| formula | symmetry | method | ΔE_f [eV atom⁻¹] |
|---|---|---|---|
| nickel phosphorus trisulfide | C2/m | ML-r²SCAN+rVV10 | -0.44 |
| Sm4OSe2 | P-1 | ML-r²SCAN+rVV10 | -2.05 |
| Bi8Rh3Co | P1 | ML-r²SCAN+rVV10 | -0.10 |
| AcAsSe | Pnma | ML-HSE06+D3 | -1.77 |
| Al3AuNb2 | P63/mmc | ML-r2SCAN | -0.52 |
| BaPd2Zn2 | Fddd | ML-r2SCAN | -0.56 |
| CuNaF6 | P42nm | ML-r²SCAN+U | -1.56 |
| Al12PdCa2 | P4/nbm | ML-r2SCAN | -0.28 |
| CuRhDy | P63/mmc | ML-r2SCAN | -0.55 |
| Ba2(SO4)2·H2O | P31 | ML-r2SCAN | -2.13 |
| Ir2CdO5 | P2/m | ML-r2SCAN | -0.91 |
| NbPd2Sb | P4/mmm | ML-r2SCAN | -0.32 |
| Pd12Mn3Y | P4/mmm | ML-r2SCAN | -0.48 |
| Pt3CoMg8 | P63/m | ML-r2SCAN | -0.50 |
| Si3BN5 | Pmmm | ML-r2SCAN | -1.09 |
| Zn3Pd2Ca2 | C2/m | ML-r2SCAN | -0.55 |
| Cu2BaO3 | I41/amd | ML-r²SCAN+U | -1.50 |
| TlCa2N | P-3m1 | ML-r2SCAN | -0.75 |
| CuRb5As2 | P63/mmc | ML-r²SCAN+rVV10 | -0.42 |
| Mg2AsF | I-42d | ML-HSE06+D3 | -1.64 |
| Al2GeO5 | C2/c | ML-HSE06 | -2.60 |
| MgRb2GeSe4 | I-42m | ML-HSE06+D3 | -1.10 |
| Ag5RuO8 | P-1 | ML-r²SCAN+U | -0.43 |
| WPtTe3 | R-3m | ML-r²SCAN+rVV10 | -0.17 |
| Na2Mg5Mo4O16Cl4 | P-1 | ML-r²SCAN+U | -2.38 |
| Ni2GaNbO6 | R3 | ML-r2SCAN | -2.00 |
| ThTaN3 | P-1 | ML-r2SCAN | -1.63 |
| Be7SiN6 | P42/nnm | ML-r2SCAN | -1.15 |
| manganese pyroarsenate | C2/c | ML-r2SCAN | -1.65 |
| VCrNiRu | Pmmm | ML-r2SCAN | -0.11 |
| Sn15Ga2InMg4 | Pmc21 | ML-r2SCAN | 0.03 |
| ZrMg3O5 | Pca21 | ML-r²SCAN+U | -3.24 |